Calculated results with some random noise added

diamond cubic Si (space group Fd-3m), Zn on Si's site | approximate HSE06 | trap level Et − Ev (-1/-2): 0.1 eV
h-BN (space group P63/mmc), vacancy of B next to a vacancy of N | approximate HSE06 (remark: the host may rearrange around v_B–v_N(-2)) | trap level Et − Ev (-1/-2): 3.97 eV
monoclinic zirconia (space group P2_1/c), F(O)–Ti(Zr) | approximate HSE06 | trap level Et − Ev (+1/0): 3.59 eV